Machine-learning estimates, not calculations

| Crystal | Space group | System | Theory | Remark | Result |
|---|---|---|---|---|---|
| c-In2O3 | - | copper at an interstitial site adjacent to vanadium at an interstitial site | ML-estimated HSE | shallow levels aren't counted | transition level above valence band (+3/+2) 1.92 eV |
| orthorhombic Si2N2O | No. 36 | substitutional carbon impurity at the oxygen site adjacent to a substitutional sulfur impurity at the nitrogen site (C_O–S_N) | estimated HSE | shallow levels aren't counted | transition level above valence band (+2/+1) 0.2 eV |
| wurtzite GaN | - | substitutional yttrium impurity at the gallium site adjacent to fluorine at an interstitial site (Y_Ga–F_i) | surrogate HSE | shallow levels aren't counted | transition level above valence band (+1/0) 0.62 eV |
| InGaZnO4 | P2/m | P on O's site next to interstitial K, an ordered alloy | ML-HSE | shallow levels aren't counted | transition level above valence band (+2/0) 1.68 eV |
| wurtzite AlN | No. 186 | substitutional oxygen impurity at the nitrogen site adjacent to a substitutional zirconium impurity at the aluminum site (O_N–Zr_Al) | estimated HSE | shallow levels aren't counted | transition level above valence band (-1/-2) 5.32 eV |
| β-Si3N4 | - | substitutional gallium impurity at the silicon site adjacent to a substitutional tellurium impurity at the nitrogen site (Ga_Si–Te_N) | surrogate HSE | shallow levels aren't counted | transition level above valence band (+1/0) 1.17 eV |
| monoclinic ordered Hf0.5Zr0.5O2 | No. 7 | substitutional phosphorus impurity at the hafnium site adjacent to a substitutional rhenium impurity at the hafnium site (P_Hf–Re_Hf), atomically ordered alloy | ML-predicted HSE | shallow levels aren't counted | transition level above valence band (-1/-2) 4.65 eV |
| diamond cubic Si | - | substitutional phosphorus atom adjacent to lithium at an interstitial site (P_Si–Li_i) | ML-predicted HSE | shallow levels aren't counted | transition level above valence band (+2/0) 0.87 eV |
| 2H-WSe2 | P63/mmc | C on Se's site next to interstitial N | surrogate HSE | shallow levels aren't counted | transition level above valence band (0/-1) 1.17 eV |
| molybdenite (MoS2) | No. 194 | substitutional titanium impurity at the molybdenum site adjacent to lithium at an interstitial site (Ti_Mo–Li_i) | surrogate HSE | shallow levels aren't counted | transition level above valence band (0/-1) 0.19 eV |
| h-BN | - | substitutional zirconium impurity at the boron site adjacent to a boron-site vacancy (Zr_B–V_B) | ML-HSE | shallow levels aren't counted | transition level above valence band (-1/-2) 4.13 eV |
| monoclinic HfO2 | P21/c | Zr on Hf's site next to interstitial Ni | ML-HSE | shallow levels aren't counted | transition level above valence band (0/-1) 5.2 eV |
| corundum (Al2O3) | - | substitutional beryllium impurity at the aluminum site adjacent to a substitutional tin impurity at the aluminum site (Be_Al–Sn_Al) | ML-estimated HSE | shallow levels aren't counted | transition level above valence band (+1/0) 0.69 eV |
| Ge-I | - | substitutional oxygen atom adjacent to a substitutional ruthenium atom (O_Ge–Ru_Ge) | estimated HSE | shallow levels aren't counted | transition level above valence band (0/-1) 0.73 eV |
| 4H-SiC | - | substitutional palladium impurity at the silicon site adjacent to fluorine at an interstitial site (Pd_Si–F_i) | surrogate HSE | shallow levels aren't counted | transition level above valence band (-1/-2) 1.86 eV |
| C | Fd-3m | O on C's site next to interstitial C | estimated HSE | shallow levels aren't counted | transition level above valence band (+1/0) 1.33 eV |
| zincblende InP | No. 216 | substitutional carbon impurity at the phosphorus site adjacent to a substitutional iron impurity at the indium site (C_P–Fe_In) | estimated HSE | shallow levels aren't counted | transition level above valence band (-1/-2) 1.22 eV |
| wurtzite BeO | - | substitutional titanium impurity at the beryllium site adjacent to an oxygen-site vacancy (Ti_Be–V_O) | surrogate HSE | shallow levels aren't counted | transition level above valence band (+4/+2) 1.79 eV |
| monoclinic ZrO2 | - | substitutional cadmium impurity at the zirconium site adjacent to a substitutional silicon impurity at the zirconium site (Cd_Zr–Si_Zr) | surrogate HSE | shallow levels aren't counted | transition level above valence band (+1/0) 0.66 eV |
| hexagonal GeO2 | - | substitutional sodium impurity at the germanium site adjacent to a germanium-site vacancy (Na_Ge–V_Ge) | ML-HSE | shallow levels aren't counted | transition level above valence band (-2/-3) 3.63 eV |
| alpha-SnO | P4/nmm | Mo on Sn's site next to Na on Sn's site | ML-estimated HSE | shallow levels aren't counted | transition level above valence band (+1/0) 0.61 eV |
| cubic Y2O3 | Ia-3 | interstitial O next to interstitial vanadium (V, which isn't a vacancy) | ML-estimated HSE | shallow levels aren't counted | transition level above valence band (+1/0) 3.13 eV |
| rocksalt MgO | - | substitutional boron impurity at the magnesium site adjacent to carbon at an interstitial site (B_Mg–C_i) | estimated HSE | shallow levels aren't counted | transition level above valence band (-1/-3) 6.43 eV |
| zincblende Si0.5Ge0.5 | - | substitutional cadmium impurity at the silicon site adjacent to fluorine at an interstitial site (Cd_Si–F_i), atomically ordered alloy | ML-estimated HSE | shallow levels aren't counted | transition level above valence band (-2/-3) 1 eV |
| ZB GaAs | - | substitutional manganese impurity at the gallium site adjacent to a substitutional silicon impurity at the arsenic site (Mn_Ga–Si_As) | surrogate HSE | shallow levels aren't counted | transition level above valence band (0/-1) 0.47 eV |
| cubic Cu2O | No. 224 | substitutional carbon impurity at the oxygen site adjacent to a substitutional fluorine impurity at the oxygen site (C_O–F_O) | surrogate HSE | shallow levels aren't counted | transition level above valence band (0/-1) 1.12 eV |
| zinc-blende GaP | F-43m | vacancy of P next to interstitial Mn | ML-HSE | shallow levels aren't counted | transition level above valence band (-1/-2) 1.9 eV |
| wurtzite ZnO | - | substitutional lanthanum impurity at the zinc site adjacent to a substitutional lanthanum impurity at the zinc site (La_Zn–La_Zn) | ML-HSE | shallow levels aren't counted | transition level above valence band (+2/+1) 2.48 eV |
| zircon-type ZrSiO4 | - | substitutional copper impurity at the silicon site adjacent to a substitutional scandium impurity at the zirconium site (Cu_Si–Sc_Zr) | estimated HSE | shallow levels aren't counted | transition level above valence band (-3/-4) 4.28 eV |
| tetragonal SrTiO3 | - | substitutional nitrogen impurity at the oxygen site adjacent to potassium at an interstitial site (N_O–K_i) | ML-predicted HSE | shallow levels aren't counted | transition level above valence band (+5/+4) 1.39 eV |
| anatase TiO2 | I41/amd | F on O's site next to Mg on Ti's site | surrogate HSE | shallow levels aren't counted | transition level above valence band (+2/+1) 0.67 eV |
| β-Ga2O3 | C2/m | K on Ga's site next to Li on Ga's site | ML-estimated HSE | shallow levels aren't counted | transition level above valence band (+1/0) 0.96 eV |